Neural-network predictions for real and hypothetical materials (not first-principles results).

Task: estimate the ML-r2SCAN result for Y3BiO6 (Pm, #6) (remark: without LO-TO splitting).
Answer: top zone-centre optical mode 587 1/cm

Q: What does ML-r2SCAN give for Ca3B2P4Pt6 (I4/mmm) (remark: without LO-TO splitting)?
A: The top zone-centre optical mode is 810 1/cm.

Task: estimate the ML-r2SCAN result for Si10H17C10N3 (Pm) (remark: without LO-TO splitting).
Answer: top zone-centre optical mode 3036 1/cm

Task: estimate the ML-r2SCAN+rVV10 result for TiCl4 (P21/c) (remark: without LO-TO splitting).
Answer: top zone-centre optical mode 501 1/cm